Learned estimates of DFT results for known or invented materials (not first-principles results):

calcium lanthanum oxide (Ca₅La₂O₈) (Immm, no. 71) by ML-r2SCAN+U -> modulus of rigidity 57 GPa